A fitted model's guesses for materials that may not exist

Formula & Space group & Case & Theory & Remark & Result \\
\hline
Rb34In5Fe5O32 & P3m1 & - & ML-r2SCAN+U & - & m$_e$* 0.5 m₀ \\
cubic HfC (100)/scheelite-type HfGeO$_4$ (001), coincidence cell 2 & - & - & ML-r2SCAN+rVV10 with HSE06 band edges & this method failed a lab check & electron Schottky barrier 2.0 eV \\
AlSnF3 & Cm & (110) surface & ML-r2SCAN+rVV10 & - & surface energy 0.5 J/m2 \\
S$_9$Se$_{11}$Si$_{62}$Sn$_{18}$ glass & - & - & ML-r2SCAN+rVV10 & a learned potential made the glass & mass per unit volume 3.8 g/cm³ \\
BaTa electrode on Al$_2$O$_3$, with 7 interfacial O atoms per nm² & - & - & ML-DFT-r2SCAN & a learned potential made the glass & work of adhesion W$_{ad}$ for rigid separation 2.1 J/m2 \\
rhombohedral Ca$_3$TeO$_6$ (calcium orthotellurate) & R$\bar{3}$, No. 148 & - & ML-DFT-HSE06 & without LO-TO splitting & ω$_{max}$(Γ) 735 cm⁻¹ \\
Cu8Mg7CoO16 & P-1 & - & ML-r2SCAN+U & - & G 82 GPa \\
hexagonal ordered Hf$_2$Ga$_{0.5}$Al$_{0.5}$N(10$\bar{1}$3) surface & P$\bar{6}$m2, No. 187 & - & ML-DFT-r2SCAN & - & work function 3.8 eV \\